Compound	Space group	Case	Theory	Lattice thermal conductivity without isotope scattering [W/mK]
rhombohedral AgGaRh4S8	R3, rhombohedral	at 300 K	ML-DFT-r2SCAN	7